Formula  Space group  Theory  Remark  Top optical phonon [cm-1]
columbite CuNb$_2$O$_6$  -  ML-r²SCAN+U  without LO-TO splitting  882
trigonal copper platinum selenide (CuPt$_2$Se$_6$)  #162  ML-DFT (r2SCAN)  without LO-TO splitting  227
monoclinic scandium sulfide (Sc$_2$S$_3$)  #11  ML-r²SCAN+rVV10  without LO-TO splitting  385
monoclinic Cu$_2$NbO$_7$Sb  #8  ML-DFT (r2SCAN)  without LO-TO splitting  888
B-Ho$_2$O$_3$  -  ML-DFT (r2SCAN)  without LO-TO splitting  617
Tl2GeSe3  P-1  ML-r²SCAN+rVV10  without LO-TO splitting  305
orthorhombic ordered MgGe$_{0.5}$Sn$_{0.5}$N$_2$  #31  ML-hybrid DFT (HSE06)  without LO-TO splitting  753
trigonal CoLaO$_6$Se  #149  ML-r²SCAN+U  without LO-TO splitting  734